Rough figures, taken from calculations and perturbed at random

Formula, System, Method, Remark, Pair binding energy for C_O⁰ + C_O⁺ -> (C_O–C_O)⁺ (positive if bound) [eV]
monoclinic hafnium oxide, carbon–carbon complex (C_O–C_O), approximate hybrid DFT (HSE06), a level of C_O–C_O may be missing, 6.15